Estimates for ideal, clean interfaces

Within ML-estimated r2SCAN+rVV10, P6/mmm YCu5(11-21) on P63/mmc Re(10-11) is found to have a work of separation of 3.91 J/m².
P6_3/mmc Lu (10-10) with a Fm-3m Ir (111) overlayer was studied in ML-estimated r2SCAN+rVV10, where its work of separation equals 5.07 J/m².
I4mm Pb2ZrTiO6(100) [perovskite (110)] on Pnma YScO3(001) was studied in ML-estimated r2SCAN+rVV10, where its work of separation equals 3.2 J/m².
Within ML-estimated r2SCAN+rVV10, P6/mmm ScB2 (0001) with a Pm-3m VRh3 (100) overlayer is found to have a work of separation of 6.24 J/m².
Within ML-estimated r2SCAN+rVV10, Fm-3m Li2Te (110) with a Fd-3m NdPt2 (100) overlayer (remark: this method failed a lab check: work of separation) is found to have a work of separation of 1.2 J/m².
Within ML-estimated r2SCAN+rVV10, Pbca ZnAs (001) with a R-3m LiPb (10-11) overlayer (remark: this method failed a lab check: work of separation) is found to have a work of separation of 0.98 J/m².
the Al (001)–MoC (10−11) interface was studied in ML-estimated r2SCAN+rVV10 (remark: this method has passed no lab check, and failed one on pairs that react), where its work of separation equals 3.36 J/m².
Within ML-estimated r2SCAN+rVV10, Fm-3m NbN (100) with a P-6m2 MoP (0001) overlayer is found to have a work of separation of 3.5 J/m².
P6_3/mmc Ta4AlC3 (0001) with a P6_3/mmc Zr2InN (0001) overlayer was studied in ML-estimated r2SCAN+rVV10, where its work of separation equals 4.34 J/m².
Cmcm BaPd(111) on I-4 Ni3P(100) was studied in ML-estimated r2SCAN+rVV10, where its work of separation equals 2.32 J/m².
Within ML-estimated r2SCAN+rVV10, Fd-3m LaRh2(110) on Fd-3m NdPt2(110) is found to have a work of separation of 3.91 J/m².
Pnma CaTiO3 (010) with a R-3m B13C2 (01-12) overlayer was studied in ML-estimated r2SCAN+rVV10 (remark: this method failed a lab check: work of separation), where its work of separation equals 3.42 J/m².